Machine-learning estimates, not calculations

- cubic SmRh(100)/tetragonal V5Si3(100) interface: ML-estimated r²SCAN+rVV10 work per unit area to separate the interface into two free surfaces 4.99 J/m2